Machine-learning estimates, not calculations

Formula, Space group, System, Theory, Result
diamond cubic Si, Fd-3m, Pt on Si's site next to interstitial Fe, ML-HSE06, fixed-charge binding energy for Pt_Si(-1) + Fe_i(0) → Pt_Si–Fe_i(-1) 0.91 eV
beta-Si3N4, P63/m, nearest-neighbour pair of the Hf-on-Si substitution and the C interstitial, estimated HSE06, binding energy for Hf_Si(0) + C_i(+1) → Hf_Si–C_i(+1) 0.58 eV